Output of a DFT surrogate for materials that may not exist (not first-principles results):

We ran ML-DFT-r2SCAN on the (010) surface of MnTa5N10 (Amm2) and found that its electron work function is 4.81 eV.
When the Mo<sub>6</sub>Nb<sub>5</sub> (010) surface (C2/m, No. 12) is calculated with ML-r2SCAN+rVV10, the electron work function is 4.59 eV.